Estimates, from a fitted model

For each compound: ML-estimated Young's modulus [gigapascals]; ML-estimated heat conductivity [W/(m K)]; ML-estimated Hill shear modulus [gigapascals]
TaFe2SbO8: 260 7.6 100
V0.45Ta0.55C [Fm-3m, No. 225]: 500 26.9 210
Rb3Na2CuBr10: 16 0.59 6.1
MgMnO2: 210 8.7 90
Eu2GeBr2O3: 59 2.04 23
Li2MgGe [P-43m, No. 215]: 80 3.63 36
Mg3Ag: 59 99 22
BRh: 290 40.0 110
Ti0.6W0.4C: 521 31.8 220
Si0.05Ca0.95Al2: 90 40.0 39
Nb2O: 270 25.0 100
Zr0.87Yb0.13O1.926: 220 3.49 80
Cu5Ge3: 130 45.3 46
Ba3Rh(MgN)3: 73 1.63 28
Ba4Hf3NiO11: 210 2.95 80
Ni11.92P5Rh0.08: 160 12.9 60
ErS2: 120 2.57 49
GeRu7: 350 20.4 130
DyAl1.68Si0.32: 150 13.8 60
Cd2Ga3B11O23: 220 5.8 90
Cr0.19Ru0.81: 420 39.3 160
Y2Zr2O7 [Fd-3m, No. 227]: 230 2.18 90
Ti2Co2Cu2Ge3C: 190 16.8 72
CuOSSb: 80 1.22 34